Crystal	Symmetry	Functional	Remark	Result
VCu3NaS4	P-43m, #215	ML-HSE06	-	estimated bandgap 0.61 eV
CaAg (111) [Cmcm]/MgCl2 (0001) [P-3m1] contact	-	ML-r2SCAN+rVV10 with HSE06 band edges	this method failed a lab check	electron injection barrier 0.67 eV
Pt (111) deposited on CaTiO3 (001)	-	ML-r2SCAN+rVV10	this method failed a lab check	separation work 1.09 J/m^2
Mn3Ru3LiP4	P-6m2, #187	ML-r2SCAN	-	enthalpy of formation -0.63 eV per atom
Cu(001) on BaO(110) (rock salt structure)	-	ML-r2SCAN+rVV10	this method failed a lab check	separation work 1.14 J/m^2
Sc5Sn3/diamond (001) Schottky contact	-	ML-r2SCAN	-	interface energy per unit area 3.17 J/m^2
Pd3AuBi	P4/mmm	ML-r2SCAN	-	mean linear CTE at room temperature 16.3 10⁻⁶/K
amorphous Ta0.7Zr0.3O2.35/4H-SiC	-	ML-r2SCAN with hybrid band edges	a learned potential made the glass; this method failed a lab check	CBO (insulator minus the semiconductor) 0.34 eV
Ti3ZnSiSnO9	P2_1, #4	ML-r2SCAN+U	-	hole effective mass 10.0 m₀
VCu6Zn5	Cmmm	ML-r2SCAN	-	G-modulus 50 GPa
RuY2O5	P2_1/c, #14	ML-r2SCAN+rVV10	-	lattice contribution to the thermal conductivity at room temperature (directional average, single isotope per element, r2SCAN + BTE) 3.5 W/(m K)
PtSn4/diamond (110) Schottky contact	-	ML-r2SCAN	-	interface energy per unit area 4.10 J/m^2